Estimates for ideal, clean interfaces

When tetragonal MgF₂ (110) covered by hexagonal Nb₂GaC (101̄0) is calculated with ML-estimated r2SCAN+rVV10 (remark: this method failed a lab check: work of separation), the work of separation is 0.8 J/m². When P213 CoSi(100) on P63/mmc Zn(0001) is calculated with ML-estimated r2SCAN+rVV10, the work of separation is 2.2 J/m². We ran ML-estimated r2SCAN+rVV10 on orthorhombic CdP₂ (100) covered by cubic NdPt₂ (110) (remark: this method failed a lab check: work of separation) and found that its work of separation is 1.8 J/m². When cubic Li₂O (111) covered by cubic CsCl (100) is calculated with ML-estimated r2SCAN+rVV10, the work of separation is 0.3 J/m². We ran ML-estimated r2SCAN+rVV10 on Pm-3m ScPd3(110) on Pm-3m FeCo(110) and found that its work of separation is 3.4 J/m². We ran ML-estimated r2SCAN+rVV10 on Ir (111) bonded to HfSi₂ (111) (remark: this method has passed no lab check, and failed one on pairs that react) and found that its work of separation is 4.5 J/m². When hexagonal TaB₂ (101̄1) covered by tetragonal CrO₂ (110) is calculated with ML-estimated r2SCAN+rVV10, the work of separation is 1.9 J/m². When orthorhombic Ba₂ZnBi₂ (110) covered by hexagonal BeO (101̄0) is calculated with ML-estimated r2SCAN+rVV10, the work of separation is 0.6 J/m². When cubic Pt (110) covered by cubic Cs (110) is calculated with ML-estimated r2SCAN+rVV10, the work of separation is 1.5 J/m². We ran ML-estimated r2SCAN+rVV10 on Fm-3m Rb2SnCl6(110) on Fm-3m HfO2(110) and found that its work of separation is 0.4 J/m². When tetragonal Li₂CN₂ (101) covered by orthorhombic Ni₃B (001) is calculated with ML-estimated r2SCAN+rVV10 (remark: this method failed a lab check: work of separation), the work of separation is 1.1 J/m². When rhombohedral Sb₂Te₃ (0001) covered by hexagonal LaGa₂ (101̄1) is calculated with ML-estimated r2SCAN+rVV10 (remark: this method failed a lab check: work of separation), the work of separation is 0.8 J/m². We ran ML-estimated r2SCAN+rVV10 on tetragonal MoO₂ (001) covered by hexagonal Pt₂B (0001) and found that its work of separation is 1.9 J/m². When rhombohedral Sb₂Te₃ (0001) covered by hexagonal Ru (0001) is calculated with ML-estimated r2SCAN+rVV10 (remark: this method failed a lab check: work of separation), the work of separation is 2 J/m². We ran ML-estimated r2SCAN+rVV10 on I41md NbP(101) on P63/mmc AlTi4N3(0001) and found that its work of separation is 4.4 J/m². We ran ML-estimated r2SCAN+rVV10 on tetragonal MgF₂ (100) covered by orthorhombic CaCl₂ (110) and found that its work of separation is 0.6 J/m². We ran ML-estimated r2SCAN+rVV10 on tetragonal Pd₄Se (110) covered by cubic ScRh₃ (110) and found that its work of separation is 4.2 J/m². We ran ML-estimated r2SCAN+rVV10 on hexagonal MoP (101̄0) covered by cubic LaMg₂ (100) and found that its work of separation is 2.9 J/m². When monoclinic YTaO₄ (010) covered by hexagonal NbSe₂ (0001) is calculated with ML-estimated r2SCAN+rVV10 (remark: this method failed a lab check: work of separation), the work of separation is 0.3 J/m². When InSe (0001) [P6̄m2] covered by orthorhombic PtGe (011) is calculated with ML-estimated r2SCAN+rVV10 (remark: this method failed a lab check: work of separation), the work of separation is 0.3 J/m². We ran ML-estimated r2SCAN+rVV10 on cubic BeS (110) covered by cubic PaIr₃ (100) (remark: this method failed a lab check: work of separation) and found that its work of separation is 1.7 J/m². When cubic FeS₂ (100) covered by tetragonal HfSiS (001) is calculated with ML-estimated r2SCAN+rVV10 (remark: this method failed a lab check: work of separation), the work of separation is 0.4 J/m². When W(110) on B-ended ScB2(0001) (aluminium diboride structure) is calculated with ML-estimated r2SCAN+rVV10 (remark: this method has passed no lab check, and failed one on pairs that react), the work of separation is 6.5 J/m². When cubic Cu₃VS₄ (110) covered by rhombohedral Sr₃V₂O₈ (011̄2) is calculated with ML-estimated r2SCAN+rVV10, the work of separation is 1 J/m². We ran ML-estimated r2SCAN+rVV10 on cubic TiTc (110) covered by cubic LaNi₂ (110) and found that its work of separation is 3.5 J/m². When trigonal CaZn₂As₂ (0001) covered by W (111) [Pm3̄n] is calculated with ML-estimated r2SCAN+rVV10 (remark: this method failed a lab check: work of separation), the work of separation is 3.2 J/m². When cubic Mg₂Si (110) covered by cubic TaN (100) is calculated with ML-estimated r2SCAN+rVV10 (remark: this method failed a lab check: work of separation), the work of separation is 1.5 J/m². We ran ML-estimated r2SCAN+rVV10 on monoclinic Ni₃Sn₄ (100) covered by orthorhombic Cu₃Al (021) and found that its work of separation is 2.8 J/m². We ran ML-estimated r2SCAN+rVV10 on orthorhombic Sr₂Nb₂O₇ (010) covered by monoclinic Ca₃WO₆ (101̄) and found that its work of separation is 1.1 J/m². We ran ML-estimated r2SCAN+rVV10 on monoclinic GdTaO₄ (001) covered by monoclinic LaNbO₄ (010) and found that its work of separation is 2.2 J/m². We ran ML-estimated r2SCAN+rVV10 on Pm-3m LuPd(111) on P-3m1 PtTe2(0001) and found that its work of separation is 1.8 J/m². We ran ML-estimated r2SCAN+rVV10 on tetragonal BaWO₄ (101) covered by cubic Au (110) (remark: this method failed a lab check: work of separation) and found that its work of separation is 0.5 J/m².